{"compound": "interface of In0.75Ga0.25As0.5625P0.4375 with Hg0.4375Cd0.0625Mg0.5S0.4375Te0.5625, (001) orientation, at the in-plane lattice constant of InP", "method": "ML-HSE06 with spin–orbit coupling", "predicted E_g(Hg0.4375Cd0.0625Mg0.5S0.4375Te0.5625) [eV]": 1.17}
{"compound": "interface of SiGe (90.625% Ge) with ZnSSe (75% Se), (110) orientation, at the in-plane lattice constant of GaAs0.25P0.75", "method": "ML-HSE06 with spin–orbit coupling", "predicted E_g(ZnS0.25Se0.75) [eV]": 2.44}
{"compound": "interface of InGaAs (25% In) with GaPSb (43.75% Sb), (001) orientation, at the in-plane lattice constant of AlP0.625Sb0.375", "method": "ML-HSE06 with spin–orbit coupling", "predicted E_g(GaP0.5625Sb0.4375) [eV]": 1.35}
{"compound": "interface of AlSb with Al0.6875Ga0.3125As0.25Sb0.75, (110) orientation, at the in-plane lattice constant of InP0.8125Sb0.1875", "method": "ML-HSE06 with spin–orbit coupling", "predicted E_g(Al0.6875Ga0.3125As0.25Sb0.75) [eV]": 1.35}
{"compound": "interface of Hg0.3125Zn0.6875S0.3125Se0.6875 with GaAs, (110) orientation, at the in-plane lattice constant of GaAs", "method": "ML-HSE06 with spin–orbit coupling", "predicted E_g(GaAs) [eV]": 1.32}
{"compound": "InAs/Cd0.4375Mg0.5625S0.375Se0.625 on InAs(001)", "method": "ML-HSE06 with spin–orbit coupling", "predicted E_g(Cd0.4375Mg0.5625S0.375Se0.625) [eV]": 2.47}
{"compound": "interface of ZnCdSe (25% Zn) with GaAsSb (93.75% Sb), (001) orientation, at the in-plane lattice constant of Zn0.125Cd0.875Se", "method": "ML-HSE06 with spin–orbit coupling", "predicted E_g(GaAs0.0625Sb0.9375) [eV]": 0.614}
{"compound": "In0.5Ga0.5As0.125Sb0.875/InAs on GaSb(001)", "method": "ML-HSE06 with spin–orbit coupling", "predicted E_g(InAs) [eV]": 0.253}
{"compound": "AlAs0.0625P0.9375/In0.375Ga0.625As on GaAs(001)", "method": "ML-HSE06 with spin–orbit coupling", "predicted E_g(In0.375Ga0.625As) [eV]": 0.81}
{"compound": "interface of InGaAs (62.5% In) with GaSb, (001) orientation, at the in-plane lattice constant of InP", "method": "ML-HSE06 with spin–orbit coupling", "predicted E_g(GaSb) [eV]": 0.67}
{"compound": "interface of Si with InGaP (43.75% In), (110) orientation, at the in-plane lattice constant of GaAs", "method": "ML-HSE06 with spin–orbit coupling", "predicted E_g(In0.4375Ga0.5625P) [eV]": 1.86}
{"compound": "GaAs0.375Sb0.625/ZnTe on GaSb(001)", "method": "ML-HSE06 with spin–orbit coupling", "predicted E_g(ZnTe) [eV]": 1.90}
{"compound": "In0.5Al0.0625Ga0.4375As/In0.5625Ga0.4375As0.75P0.25 on InP(110)", "method": "ML-HSE06 with spin–orbit coupling", "predicted E_g(In0.5625Ga0.4375As0.75P0.25) [eV]": 0.79}
{"compound": "interface of InAsSb (18.75% Sb) with InAsP (87.5% P), (001) orientation, at the in-plane lattice constant of InAs", "method": "ML-HSE06 with spin–orbit coupling", "predicted E_g(InAs0.125P0.875) [eV]": 0.89}
{"compound": "interface of In0.3125Ga0.6875As0.1875Sb0.8125 with In0.125Al0.75Ga0.125Sb, (001) orientation, at the in-plane lattice constant of GaSb", "method": "ML-HSE06 with spin–orbit coupling", "predicted E_g(In0.125Al0.75Ga0.125Sb) [eV]": 1.30}
{"compound": "In0.75Al0.25As0.375Sb0.625/Al0.1875Ga0.8125Sb on GaAs(001)", "method": "ML-HSE06 with spin–orbit coupling", "predicted E_g(Al0.1875Ga0.8125Sb) [eV]": 0.603}